Machine-learning estimates, not calculations

## wurtzite ZnO in P63mc, Ag on Zn's site next to interstitial Cu
surrogate DFT-HSE06 results
E_bind (Ag_{Zn}^{×} + Cu_{i}^{•} -> (Ag_{Zn}–Cu_{i})^{•}, positive = bound): 1.21 eV

## ceria (CeO2), Si-for-Ce substitution adjacent to an O vacancy (SiCe–VO)
ML-estimated DFT-HSE06 results
E_bind (Si_{Ce}^{×} + V_{O}^{••} -> (Si_{Ce}–V_{O})^{••}, positive = bound): 0.67 eV

## zinc-blende GaAs in F-43m, Al on Ga's site next to Hf on Ga's site
estimated DFT-HSE06 results
E_bind (Al_{Ga}^{×} + Hf_{Ga}^{•} -> (Al_{Ga}–Hf_{Ga})^{•}, positive = bound): -0.01 eV

## 4H-SiC, O-for-C substitution adjacent to a Sc-for-C substitution (OC–ScC)
ML-estimated DFT-HSE06 results
E_bind (O_{C}^{×} + Sc_{C}′ -> (O_{C}–Sc_{C})′, positive = bound): 1.46 eV

## rhombohedral perovskite LaAlO3, P-for-Al substitution adjacent to interstitial Na (P_{Al}–Na_{i})
surrogate DFT-HSE06 results
E_bind (P_{Al}^{••} + Na_{i}^{•} -> (P_{Al}–Na_{i})^{•••}, positive = bound): -0.12 eV

## fluorite CaF2, As-for-F substitution adjacent to a Cd-for-Ca substitution (AsF–CdCa)
surrogate DFT-HSE06 results
E_bind (As_{F}^{••••••} + Cd_{Ca}^{×} -> (As_{F}–Cd_{Ca})^{••••••}, positive = bound): 1 eV

## A-La2O3, Y-for-La substitution adjacent to interstitial C (Y_{La}–C_{i})
ML-predicted DFT-HSE06 results
E_bind (Y_{La}^{×} + C_{i}^{×} -> (Y_{La}–C_{i})^{×}, positive = bound): 0.38 eV

## tetragonal SrTiO3 in #140, F-for-O substitution adjacent to interstitial Mn (F_{O}–Mn_{i})
surrogate DFT-HSE06 results
E_bind (F_{O}^{•} + Mn_{i}^{•••} -> (F_{O}–Mn_{i})^{••••}, positive = bound): -0.14 eV

## h-BN, Mg-for-B substitution adjacent to an Y-for-B substitution (MgB–YB)
estimated DFT-HSE06 results
E_bind (Mg_{B}^{•} + Y_{B}^{×} -> (Mg_{B}–Y_{B})^{•}, positive = bound): 1.84 eV

## α-quartz GeO2, Na-for-Ge substitution adjacent to an Y-for-Ge substitution (NaGe–YGe)
estimated DFT-HSE06 results
E_bind (Na_{Ge}′ + Y_{Ge}′ -> (Na_{Ge}–Y_{Ge})′′, positive = bound): 0.87 eV

## rock-salt MgO, F-for-O substitution adjacent to an Y-for-Mg substitution (FO–YMg)
ML-predicted DFT-HSE06 results
E_bind (n-type limit, EF = Ec, positive = bound): 0.78 eV

## diamond cubic Si, vacancy adjacent to interstitial Co (V_{Si}–Co_{i})
surrogate DFT-HSE06 results
E_bind (V_{Si}′′ + Co_{i}^{×} -> (V_{Si}–Co_{i})′′, positive = bound): 2.01 eV

## 2H-WSe2, P-for-Se substitution adjacent to a Zr-for-W substitution (PSe–ZrW)
estimated DFT-HSE06 results
E_bind (p-type limit, EF = Ev, positive = bound): 0.28 eV

## bixbyite Y2O3, As-for-Y substitution adjacent to interstitial Be (As_{Y}–Be_{i})
ML-DFT-HSE06 results
E_bind (As_{Y}′′′ + Be_{i}^{×} -> (As_{Y}–Be_{i})′′′, positive = bound): 2.21 eV

## wurtzite AlN in P63mc, Li on Al's site next to interstitial N
ML-estimated DFT-HSE06 results
E_bind (Li_{Al}^{×} + N_{i}^{••} -> (Li_{Al}–N_{i})^{••}, positive = bound): 3.26 eV

## Si2N2O in #36, Cl-for-N substitution adjacent to a Cl-for-O substitution (ClN–ClO)
ML-predicted DFT-HSE06 results
E_bind (Cl_{N}^{×} + Cl_{O}′ -> (Cl_{N}–Cl_{O})′, positive = bound): 0.6 eV